Machine-learning estimates, not calculations

4H-SiC, one Mg atom in place of a host Si atom next to substitutional O on the Si site / surrogate HSE06 / binding energy (positive if they attract) (Mg_Si(-2) + O_Si(+1) → Mg_Si–O_Si(-1)): 1.79 eV